| Crystal | Symmetry | Case | Functional | WF [eV] |
|---|---|---|---|---|
| ScCo2Si4 | Pnma | (101) surface | ML-DFT-PBEsol | 4.46 |